Estimated by a model fitted to DFT

With ML-predicted r2SCAN+rVV10, we obtain for tetragonal BaNb₄O₆(100) grown on kesterite Cu₂ZnGeTe₄(001) (remark: this method failed a lab check: work of separation) a work of separation W_sep of 1.88 J/m2.

Calculations on Pm-3m SrMg(111) on R-3m Ba3V2O8(0001) with ML-predicted r2SCAN+rVV10 (remark: this method failed a lab check: work of separation) yield a work of separation W_sep of 1.27 J/m2.

Calculations on cubic LaSb(100) grown on tetragonal TiAl(110) with ML-predicted r2SCAN+rVV10 yield a work of separation W_sep of 1.53 J/m2.

Calculations on Pm-3m TmAu(100) on Fm-3m GeTe(100) with ML-predicted r2SCAN+rVV10 (remark: this method failed a lab check: work of separation) yield a work of separation W_sep of 2.22 J/m2.

Calculations on monoclinic MoO₂(101̄) grown on chalcopyrite CaGeN₂(100) with ML-predicted r2SCAN+rVV10 (remark: this method failed a lab check: work of separation) yield a work of separation W_sep of 2.19 J/m2.

Calculations on hexagonal ScB₂(112̄0) grown on tetragonal CaHCl(001) with ML-predicted r2SCAN+rVV10 (remark: this method failed a lab check: work of separation) yield a work of separation W_sep of 0.42 J/m2.

Calculations on Be(0001) on a calcite-structured CaCO₃(101̄4) substrate with ML-predicted r2SCAN+rVV10 (remark: this method failed a lab check: a work of adhesion's change between two substrates) yield a work of separation W_sep of 0.68 J/m2.

Calculations on L12 Ni₃Si(100) grown on orthorhombic Mo₂C(111) with ML-predicted r2SCAN+rVV10 yield a work of separation W_sep of 4.72 J/m2.